Rough figures, taken from calculations and perturbed at random.

For a substitutional boron dopant neighboring a native carbon interstitial in diamond (C), the approximate r2SCAN meta-GGA binding energy (positive if they attract) (B_C(-1) + C_i(0) → B_C–C_i(-1)) is about -0.01 eV.
Modelling a zirconium-for-gallium substitution neighboring a zirconium-for-gallium substitution in β-Ga2O3 (C2/m) with approximate HSE06 hybrid DFT, one finds that the binding energy (positive if they attract) (between neutral defects) is -0.29 eV.
We consider the In0.5Al0.5P/In0.5Ga0.5P(001) heterojunction with an interfacial As_P defect (2D concentration of 1.55×10¹⁴ atoms per cm²), for which the approximate r2SCAN meta-GGA segregation energy (from the interior of In0.5Al0.5P) is about 0.0 eV.
What does approximate HSE06 hybrid DFT give for the partition energy (inside Si0.75Ge0.25 less inside Si) of an interstitial fluorine impurity at the film-substrate interface of Si0.75Ge0.25 on Si(110) (2D concentration of 1.19×10¹⁴ atoms per cm²) (remark: the alloy is an ordered stand-in)? about -0.10 eV.
For a silver-for-zinc substitution neighboring a sulfur-for-oxygen substitution in wurtzite ZnO (P63mc), we find the approximate HSE06 hybrid DFT transition level below conduction band (+3/0) to be 1.07 eV.
For the segregation energy (from the interior of In0.5Ga0.5As) for Mg in place of Al, Ga or In at the interface of In0.5Al0.5As on In0.5Ga0.5As(001) (1.44×10¹⁴ per cm²), the approximate r2SCAN meta-GGA value is 0.11 eV.
Estimated transition level above valence band (-1/-2) for a gallium-for-hafnium substitution neighboring a titanium-for-hafnium substitution in hafnium zirconium oxide (HfZrO4) (Pc, chemically ordered alloy) (approximate r2SCAN meta-GGA): about 3.01 eV.
